Surrogate-model predictions

| compound | functional | remark | work of separation per unit area [J/m2] |
|---|---|---|---|
| PdCoO2(01-12) on niobium iron antimonide (110) | ML-predicted r2SCAN+rVV10 | this method failed a lab check: work of separation | 2.88 |
| cadmium uranate (010) on c-BN(110) | ML-predicted r2SCAN+rVV10 | - | 1.36 |
| SrMg2As2(10-11) on tetragonal germanium dioxide (100) | ML-predicted r2SCAN+rVV10 | - | 0.73 |
| silicon ditelluride (01-11) on antimony(0001) | ML-predicted r2SCAN+rVV10 | - | 0.25 |